Machine-learning estimates, not calculations

monoclinic HfO2, Be on Hf's site next to N on O's site
functional: ML-predicted HSE06
binding energy in the neutral charge state: 3.31 eV

θ-Al2O3 in C2/m, Sn on the Al sublattice as a nearest neighbour of the V_O defect
functional: ML-estimated HSE06
binding energy, neutral complex from neutral partners: 2.06 eV